compound & space group & case & theory & remark & result \\
\hline
Fm3̄m ScN(100)/I4/m Ga₂Te₅(121) interface & - & - & ML-r2SCAN+rVV10 with HSE06 band edges & - & valence-band offset (film minus the substrate) 0.1 eV \\
AlP/AlAsSb (37.5% Sb) heterostructure, (110) orientation, at the in-plane lattice constant of GaAs & - & - & ML-HSE06 + spin-orbit coupling & this method failed a lab check & conduction-band offset (second layer minus the first layer) 0.1 eV \\
KNbO₃/BiAl₀.₂₅Sc₀.₇₅O₃ heterostructure, (001) orientation, at the in-plane lattice constant of KNbO₃ & - & - & an ML model of a dielectric-dependent hybrid + spin-orbit coupling & this method failed a lab check & valence-band offset (first layer minus the second layer) -0.7 eV \\
BaWSi4 & Pbam & (100) surface & ML-r²SCAN & - & surface formation energy 0.9 J/m2 \\